Fm-3m NaF(100) on P-6m2 LiPd(10-11) | ML-r2SCAN+rVV10 (remark: this method failed a lab check) | interface separation energy: 0.67 J/m^2
F-43m AgI(100) on Fm-3m Ir2P(100) | ML-r2SCAN+rVV10 (remark: this method failed a lab check) | interface separation energy: 1.95 J/m^2
WC(11-20)/Th(111) | ML-r2SCAN+rVV10 (remark: this method failed a lab check) | interface separation energy: 3.87 J/m^2
Pm-3m SrTl(110) on Fm-3m HfN(100) | ML-r2SCAN+rVV10 (remark: this method failed a lab check) | interface separation energy: 1.29 J/m^2
hexagonal MoS<sub>2</sub>(0001)/Cu<sub>3</sub>TaS<sub>4</sub>(110) | ML-r2SCAN+rVV10 (remark: this method failed a lab check) | interface separation energy: 0.44 J/m^2
Ti<sub>5</sub>Se<sub>4</sub>(100)/InSe(0001) [P6<sub>3</sub>/mmc] | ML-r2SCAN+rVV10 (remark: this method failed a lab check) | interface separation energy: 0.22 J/m^2
KF(100)/bcc W(110) | ML-r2SCAN+rVV10 (remark: this method failed a lab check) | interface separation energy: 0.60 J/m^2
Pnma SnSe(100) on F-43m GaSb(100) | ML-r2SCAN+rVV10 (remark: this method failed a lab check) | interface separation energy: 0.49 J/m^2
NbIr<sub>3</sub>(100)/cubic CdSe(110), coincidence cell 2 | ML-r2SCAN+rVV10 (remark: this method failed a lab check) | interface separation energy: 2.25 J/m^2
CuAl<sub>2</sub>(101)/ZnCr<sub>2</sub>O<sub>4</sub>(100) | ML-r2SCAN+rVV10 (remark: this method failed a lab check) | interface separation energy: 2.46 J/m^2
P-3m1 MgBr2(0001) on Pbca ZnSb(010) | ML-r2SCAN+rVV10 (remark: this method failed a lab check) | interface separation energy: 0.17 J/m^2
HoAs(100)/BaAg<sub>2</sub>(011) | ML-r2SCAN+rVV10 (remark: this method failed a lab check) | interface separation energy: 0.93 J/m^2
MgAl<sub>2</sub>Se<sub>4</sub>(0001)/GaSb(110) | ML-r2SCAN+rVV10 (remark: this method failed a lab check) | interface separation energy: 0.18 J/m^2
Im-3 IrP3(100) on P63/mmc YSF(10-10), fit 2 | ML-r2SCAN+rVV10 (remark: this method failed a lab check) | interface separation energy: 0.56 J/m^2
Mg<sub>2</sub>GeO<sub>4</sub>(110)/hexagonal MoS<sub>2</sub>(0001) | ML-r2SCAN+rVV10 (remark: this method failed a lab check) | interface separation energy: 0.32 J/m^2
Li<sub>3</sub>NbO<sub>4</sub>(100)/ZnGa<sub>2</sub>O<sub>4</sub>(100) | ML-r2SCAN+rVV10 (remark: this method failed a lab check) | interface separation energy: 1.24 J/m^2